Estimates, from a fitted model

For each compound: ML-estimated fundamental band gap [electron volts]; ML-estimated formation enthalpy [eV/at.]
Ti0.03Xe0.97 | 8.13, -0.57
Eu3Ga6Si2Ge3S22 | 2.75, -1.1
NiFeW3O8 | 1.24, -1.8
Ba1.88Sr0.12CO4 | 5.47, -2.7
SbP | 0.82, -0.04
CuAsLi2 | 1.43, -0.57
Li2CdGe0.9Si0.1S4 (Pmn21) | 3.22, -1.0
CuH6Br2N2 | 2.70, -0.44
Eu2MnGe1.75Si0.25S6O | 2.41, -1.5
CsNb0.94V0.06WO6 | 3.32, -2.5
In4GeTe3 | 0.49, -0.30
Cs2KTbBr6 | 5.24, -2.2
Sc2Mo1.2W1.8O12 | 3.84, -2.6
HgSc2Se4 | 1.01, -1.4
K7Pr2CdAg3Te9 | 1.86, -1.1
Cr(OH)2 (P-3m1) | 2.70, -1.4
CrB2(CaO2)6 | 2.88, -3.0
Sb2Te2.6Se0.4 | 0.32, -0.14
TlNd(CS3)2 | 2.64, -0.69
Hf0.21Ta1.79N3.03O0.12 | 1.67, -1.3
ZrSnP4O13 | 5.05, -2.6
Na2Rb0.05K0.95Sb (Fm-3m) | 1.10, -0.55
Ga0.6As1.4Se0.003 | 1.03, -0.26
Ge2SeO | 1.57, -0.73
Na4CdBr6 | 4.69, -1.6
Fe2.69Co0.31V2O8 | 1.08, -2.0
Gd4B8Se3O24 | 5.41, -2.6
SbBr2O3 (Pnn2) | 2.57, -0.8
TlTbSe2 | 1.45, -1.5
BSbSe2O | 2.00, -0.9
SmKZn2Cl2O3 (R32) | 5.14, -2.4
Tl3Bi1.36Sb0.64Br9 | 2.30, -0.79